# Estimates from a network trained on simulations for possibly hypothetical materials

compound & symmetry & method & cohesive energy of the solid [eV atom⁻¹] \\
\hline
rhombohedral Ba$_{12}$NiGa$_6$ & R$\bar{3}$, no. 148 & ML-r2SCAN meta-GGA & 2.65 \\